Estimated by a model fitted to DFT

| Formula | System | Method | Binding energy (positive if they attract) (P_Hf(-2) + v_O(0) → P_Hf–v_O(-2)) [eV] |
|---|---|---|---|
| monoclinic HfO2 | P at a Hf site paired with a vacancy on the O site | ML-HSE06 | 1.68 |